Machine-learning estimates, not calculations

{"compound": "Ga2O3", "space_group": "C2/m", "system": "O-site As with an adjacent O vacancy in charge state -1, β-phase", "method": "surrogate r2SCAN", "diffusion barrier [eV]": 3.74}
{"compound": "CdTe", "space_group": "F-43m", "system": "interstitial argon diffusion, zinc-blende, charge 0", "method": "ML-estimated r2SCAN", "migration barrier [eV]": 0.74}
{"compound": "SiGe, ordered as zinc blende (the real alloy is random)", "system": "copper atom at an interstitial site beside arsenic substituting for silicon", "method": "ML-predicted HSE06", "binding energy (attraction positive) for As_Si(+1) + Cu_i(+1) → As_Si–Cu_i(+2) [eV]": -0.27}
{"compound": "diamond cubic Si", "space_group": "Fd-3m", "system": "interstitial vanadium (V, which isn't a vacancy) next to interstitial vanadium (V, which isn't a vacancy)", "method": "estimated HSE", "remark": "shallow levels aren't counted", "charge-state transition level (2+/+) referenced to the VBM [eV]": 0.42}